{"formula": "Hg2SnTiAs4", "sg": "I-4", "case": "Ti and Sn on each other's sites, charge: 0", "xc": "ML-r2SCAN+rVV10", "formation energy of a pair of neighbouring anti-site defects [eV]": 0.9}
{"formula": "LaNiMn4", "sg": "P-6m2", "xc": "ML-r2SCAN", "bulk resistivity at room temperature [micro-ohm cm]": 100}